Learned estimates of DFT results.

Calculations on tetragonal SrRhPt₄Si₄ (space group P4mm, #99) with ML-r2SCAN yield an interband ε2 (0.5 eV) of 38.1. With ML-r2SCAN, we obtain for LaGa10Cu2Ni2Pd (space group P-6) an interband ε2 (0.5 eV) of 94. Calculations on hexagonal Zn₄NiIrIn₂ (space group P-6m2, #187) with ML-r2SCAN yield an interband ε2 (0.5 eV) of 61. With ML-r2SCAN, we obtain for orthorhombic NCu₂Al₆ (space group Immm, #71) an interband ε2 (0.5 eV) of 52. Calculations on Sr4Ge2Bi3Sb3Rh8 (space group P-4m2) with ML-r2SCAN yield an interband ε2 (0.5 eV) of 63. With ML-r2SCAN, we obtain for cubic ZrPdPtIn (space group F-43m, #216) an interband ε2 (0.5 eV) of 70. With ML-r2SCAN, we obtain for tetragonal In₁₅GaAg₄ (space group P4/mmm, #123) an interband ε2 (0.5 eV) of 159. Calculations on orthorhombic TiGaPt₄ (space group Cmc2₁, #36) with ML-r2SCAN yield an interband ε2 (0.5 eV) of 48. With ML-r2SCAN, we obtain for orthorhombic Ti₆Al₅ (space group Ibam, #72) an interband ε2 (0.5 eV) of 62. Calculations on Nb2O (space group P-31m) with ML-r2SCAN yield an interband ε2 (0.5 eV) of 47. Calculations on orthorhombic Y₂Rh₅B₄ (space group Fmmm, #69) with ML-r2SCAN yield an interband ε2 (0.5 eV) of 33.4. Calculations on tetragonal BaW₄N₅ (space group P4/mmm, #123) with ML-r2SCAN+rVV10 yield an interband ε2 (0.5 eV) of 13.5.